# Properties predicted by machine learning

non-crystalline Ge–Si–As–Se (42 at.% Ge, 11 at.% Si, 10 at.% As and 37 at.% Se) was studied in ML-DFT-HSE06 (remark: a learned potential made the glass), where its predicted electronic band gap ignoring tail states equals 1.71 eV.